{"compound": "junction between AlN and AlSb, (10−10) orientation, at the in-plane lattice constant of GaN", "method": "ML-HSE06 + SOC", "remark": "this method failed a lab check", "VBO (first layer relative to the second layer) [eV]": -2.24}